Surrogate-model predictions

According to estimated r²SCAN+rVV10, CoAl (111)/YTaO<sub>4</sub> (010) (remark: this method failed a lab check: work of separation) has a work of separation of 1.54 J/m².